crystal & symmetry & case & method & result \\
\hline
CuZn contact on GaN(0001) & - & - & ML-r²SCAN & interfacial energy γ 1.41 J m⁻² \\
Mg2Th3O8 & C2/c & at a temperature of 300 K & ML-r²SCAN & lattice thermal conductivity κ_pure of isotopically pure material 3.9 W/(m·K) \\